Task: estimate the ML-r²SCAN result for Ti<sub>9</sub>Co<sub>3</sub>Pt<sub>5</sub>Au intermetallic [Pmm2, #25].
Answer: log moment slope with log volume 1.90